Within ML-r²SCAN+rVV10, ZrCl2 (Pmn21) is found to have a gap slope with pressure of -20 meV/GPa.